{"formula": "La2Pt4GaAl (11-20) surface", "sg": "P-3m1", "xc": "ML-r2SCAN+rVV10", "work function [eV]": 3.76}
{"formula": "Be2TiN2", "sg": "P-3m1", "case": "neutral N vacancy, N-rich", "xc": "ML-r2SCAN", "defect formation energy [eV]": 4.26}